Crystal & Symmetry & Functional & Remark & Result \\
\hline
crystalline MoC–a-ZrO$_2$ interface, with 2 O/nm² at the interface & - & ML-r2SCAN & a learned potential made the glass & unrelaxed work of separation 3.08 J/m2 \\
CCr$_2$Ni$_8$ & #123 & ML-r2SCAN & - & heat of formation 0.05 eV atom⁻¹ \\